At the ML-r²SCAN level, Mg5CaN4 (space group Pmmn) shows a high-frequency polarizability α∞ of 18.0 Å³ per formula unit.
At the ML-HSE06 level, Ba3SrCa2Se6 (space group C2/m) shows a high-frequency polarizability α∞ of 50.1 Å³ per formula unit.
According to ML-r²SCAN+rVV10 and HSE06, CaCuS4O10 (space group C2) has a high-frequency polarizability α∞ of 21.1 Å³ per formula unit.
At the ML-r²SCAN level, Hf7TiO16 (space group P-42m) shows a high-frequency polarizability α∞ of 35.3 Å³ per formula unit.
At the ML-HSE06 level, CsBiMo2O8 (space group Pccm) shows a high-frequency polarizability α∞ of 23.8 Å³ per formula unit.
According to ML-HSE06, MoLaO3 (space group P2_1/c) has a high-frequency polarizability α∞ of 10.0 Å³ per formula unit.
According to ML-HSE06, SrTiF6 (space group R-3) has a high-frequency polarizability α∞ of 8.4 Å³ per formula unit.
At the ML-HSE06 level, LaAuZnAs2 (space group P2_1) shows a high-frequency polarizability α∞ of 21.8 Å³ per formula unit.
At the ML-r²SCAN+U and HSE06 level, BaLaCdTaO6 (space group Pc) shows a high-frequency polarizability α∞ of 17.9 Å³ per formula unit.
At the ML-HSE06 level, Ba2Cu2Cd2S5 (space group C2/m) shows a high-frequency polarizability α∞ of 38.1 Å³ per formula unit.
According to ML-r²SCAN, MgTa2Hg2Sb2O13 (space group P2_1/m) has a high-frequency polarizability α∞ of 32.7 Å³ per formula unit.
At the ML-HSE06 level, CoV2O6·2H2O (space group Pnma) shows a high-frequency polarizability α∞ of 16.9 Å³ per formula unit.
At the ML-HSE06 level, Ba3Sr2Mn5O15 (space group Aem2) shows a high-frequency polarizability α∞ of 42.1 Å³ per formula unit.
According to ML-HSE06, YIn3O6 (space group R-3) has a high-frequency polarizability α∞ of 15.7 Å³ per formula unit.
At the ML-r²SCAN level, Ga2(CH2)3 (space group R-3c) shows a high-frequency polarizability α∞ of 13.0 Å³ per formula unit.
At the ML-r²SCAN level, K2Hf3O3N3H (space group Cmcm) shows a high-frequency polarizability α∞ of 19.8 Å³ per formula unit.
According to ML-r²SCAN, Ac5La3Ga4N12 (space group Fmmm) has a high-frequency polarizability α∞ of 56.1 Å³ per formula unit.
According to ML-r²SCAN, AuTaO4 (space group C2/c) has a high-frequency polarizability α∞ of 11.7 Å³ per formula unit.
According to ML-r²SCAN and r²SCAN+rVV10, BaHg4Ge6Se20 (space group C2) has a high-frequency polarizability α∞ of 85 Å³ per formula unit.
At the ML-r²SCAN level, Ca2ScTaO6 (space group Fm-3m) shows a high-frequency polarizability α∞ of 15.2 Å³ per formula unit.
At the ML-r²SCAN+U and HSE06 level, SrCaNbCoO6 (space group Cc) shows a high-frequency polarizability α∞ of 16.4 Å³ per formula unit.
At the ML-HSE06 level, BaCa5S6 (space group C2/m) shows a high-frequency polarizability α∞ of 37.1 Å³ per formula unit.
According to ML-r²SCAN, Ag6Be8O11 (space group P-1) has a high-frequency polarizability α∞ of 33.0 Å³ per formula unit.
According to ML-HSE06, K2SnHf2Te6 (space group P-3) has a high-frequency polarizability α∞ of 62.0 Å³ per formula unit.